# Neural-network predictions for materials that may not exist

When TaIr on Ge (100) is calculated with ML-r2SCAN with HSE06 band edges (remark: this method failed a lab check), the Schottky barrier Φn is 0.5 eV.

We ran ML-r2SCAN with HSE06 band edges on TiN on Si (110), with interfacial Se (remark: this method failed a lab check) and found that its Schottky barrier Φn is 0.3 eV.

We ran ML-r2SCAN with HSE06 band edges on ErPt2 on O-terminated diamond(001) (remark: this method failed a lab check; 4f levels left out) and found that its Schottky barrier Φn is 4.1 eV.

When PtGa₂ on Si (110), with interfacial H is calculated with ML-r2SCAN with HSE06 band edges (remark: this method failed a lab check), the Schottky barrier Φn is 0.7 eV.

When NbB2 on AlGaN2(000-1) is calculated with ML-r2SCAN with HSE06 band edges (remark: this method failed a lab check), the Schottky barrier Φn is 1.9 eV.

We ran ML-r2SCAN with HSE06 band edges on TaGe₂ on diamond (110) (remark: this method failed a lab check) and found that its Schottky barrier Φn is 4.3 eV.

We ran ML-r2SCAN with HSE06 band edges on Nb₃Ge on CdTe (001) (remark: this method failed a lab check) and found that its Schottky barrier Φn is 0.5 eV.

We ran ML-r2SCAN with HSE06 band edges on YGe on AlGaN₂ (101̄0) (remark: this method failed a lab check) and found that its Schottky barrier Φn is 1.8 eV.

When ZrGe on β-Ga₂O₃ (100) is calculated with ML-r2SCAN with HSE06 band edges (remark: this method failed a lab check), the Schottky barrier Φn is 0.2 eV.

When BePd on diamond(111) is calculated with ML-r2SCAN with HSE06 band edges (remark: this method failed a lab check), the Schottky barrier Φn is 4.4 eV.

We ran ML-r2SCAN with HSE06 band edges on NbZn3 on SiGe(001) (remark: this method failed a lab check) and found that its Schottky barrier Φn is 0.6 eV.

When Ti3Au on AlN(000-1) is calculated with ML-r2SCAN with HSE06 band edges (remark: this method failed a lab check), the Schottky barrier Φn is 1.3 eV.

We ran ML-r2SCAN with HSE06 band edges on Gd5Si3 on InAlP2(001) (remark: this method failed a lab check; 4f levels left out) and found that its Schottky barrier Φn is 0.8 eV.

When Zr₂Ga on CdSe (101̄0) is calculated with ML-r2SCAN with HSE06 band edges (remark: this method failed a lab check), the Schottky barrier Φn is -0.3 eV.

We ran ML-r2SCAN with HSE06 band edges on HfRu on SiGe (110) (remark: this method failed a lab check) and found that its Schottky barrier Φn is 0.6 eV.

We ran ML-r2SCAN with HSE06 band edges on ZrNi₃ on H-terminated diamond (111) (remark: this method failed a lab check) and found that its Schottky barrier Φn is 4.2 eV.

When ScNi2Ga on Si(001), with segregated La is calculated with ML-r2SCAN with HSE06 band edges (remark: this method failed a lab check), the Schottky barrier Φn is 0.2 eV.

We ran ML-r2SCAN with HSE06 band edges on TaB on Ga₂AsSb (001) (remark: this method failed a lab check) and found that its Schottky barrier Φn is 0.2 eV.

We ran ML-r2SCAN with HSE06 band edges on ScSn2 on AlGaN2(0001) (remark: this method failed a lab check) and found that its Schottky barrier Φn is 1.8 eV.

When Re on Ge (110) is calculated with ML-r2SCAN with HSE06 band edges (remark: this method failed a lab check), the Schottky barrier Φn is 0.5 eV.

We ran ML-r2SCAN with HSE06 band edges on YRh on diamond (100) (remark: this method failed a lab check) and found that its Schottky barrier Φn is 4.4 eV.

When ScSn₂ on AlN (0001) is calculated with ML-r2SCAN with HSE06 band edges (remark: this method failed a lab check), the Schottky barrier Φn is 2.4 eV.

When ZrCu₅ on 6H-SiC (0001) is calculated with ML-r2SCAN with HSE06 band edges (remark: this method failed a lab check), the Schottky barrier Φn is 1.2 eV.

We ran ML-r2SCAN with HSE06 band edges on Y₃Si₅ on AlN (101̄0) (remark: this method failed a lab check) and found that its Schottky barrier Φn is 2.3 eV.

When Nb₃Au₂ on InGaP₂ (001) is calculated with ML-r2SCAN with HSE06 band edges (remark: this method failed a lab check), the Schottky barrier Φn is 0.8 eV.

We ran ML-r2SCAN with HSE06 band edges on Fe₃Sn on In₂AsP (001) (remark: this method failed a lab check) and found that its Schottky barrier Φn is 0.0 eV.

We ran ML-r2SCAN with HSE06 band edges on NbO on InP (100) (remark: this method failed a lab check) and found that its Schottky barrier Φn is 0.4 eV.

We ran ML-r2SCAN with HSE06 band edges on TaB2 on SiGe(001) (remark: this method failed a lab check) and found that its Schottky barrier Φn is 0.7 eV.

When Ti2Ga3 on SiGe(110) is calculated with ML-r2SCAN with HSE06 band edges (remark: this method failed a lab check), the Schottky barrier Φn is 0.6 eV.

When Hf5Si3 on Si(001), with segregated Er is calculated with ML-r2SCAN with HSE06 band edges (remark: this method failed a lab check; 4f levels left out), the Schottky barrier Φn is 0.2 eV.

We ran ML-r2SCAN with HSE06 band edges on WIr on AlP (110) (remark: this method failed a lab check) and found that its Schottky barrier Φn is 0.7 eV.

When ScNi2Ga on 6H-SiC(000-1) is calculated with ML-r2SCAN with HSE06 band edges (remark: this method failed a lab check), the Schottky barrier Φn is 0.9 eV.